Ba(BF₄)F (P2₁/m, no. 11), at 300 K by ML-r²SCAN => lattice contribution to thermal conductivity in the isotopically pure limit 0.97 W m-1 K-1
Ir₃Y (P6₃/mmc, no. 194), (21-30) surface by ML-r²SCAN => surface formation energy 2.15 J/m²
Ti in the Ta matrix (T = 650 K) by ML-r²SCAN => ΔG_seg (bulk → GB) -0.40 eV
Na/BAs(001) Schottky junction by ML-r²SCAN => interfacial energy σ -0.60 J/m²
P₄O₃ (Pnma, no. 62) by ML-HSE06+D3 => estimated band gap 3.27 eV
BiGaGe₂Te₆ (R3, no. 146) by ML-r2SCAN+rVV10 => B0 25.0 GPa
amorphous (In₂O₃)₀.₃₁₆(MgO)₀.₄₉₆(Al₂O₃)₀.₁₈₈ by ML-r²SCAN (remark: a learned potential made the glass) => ε(0) 12.3
Bi2TiAl (Fm-3m), (110) surface by ML-RPBE => RPBE adsorption energy of H -0.14 eV
MnSi/GaN(10-10) Schottky junction by ML-r²SCAN => interfacial energy σ 2.59 J/m²
Ba₂CaBN₃ (P4/mmm, no. 123) by ML-HSE => ion-clamped dielectric constant 4.99
BaSnO3(SeO3) (P21/c), interstitial O, in the growth that favours it most by ML-r2SCAN with HSE06 band edges (remark: further charges may be stable) => formation energy with the Fermi level at midgap 2.43 eV
Pt₃W on a ZrO₂ substrate by ML-r²SCAN (remark: a learned potential made the glass; this method failed a lab check) => effective work function (EWF) 4.72 eV
Fm-3m Ag(100) on Pm-3m SrTiO3(110) by ML-r2SCAN+rVV10 (remark: this method failed a lab check) => W_sep 0.79 J/m²
Cu4O3Se (Pmn21), (011) surface by ML-r²SCAN => surface formation energy 0.55 J/m²
amorphous Ge₁₅Si₁₈Se₄₉S₁₈ by ML-r2SCAN with HSE06's shift (remark: a learned potential made the glass; this method failed a lab check) => estimated Tauc gap 1.94 eV
Sr₄IrAuBr₂ (P2/m, no. 10) by ML-HSE => estimated band gap 0.00 eV